Machine-learning estimates, not calculations

ML-r2SCAN gives vacancy-mediated Te_O (V_O partner) with charge +2 in monoclinic ZrO2 a migration barrier of 2.73 eV.
estimated HSE06 gives C on the Si site paired with a Si vacancy [+2] in Si (diamond-cubic) an activation energy for migration of 2.57 eV.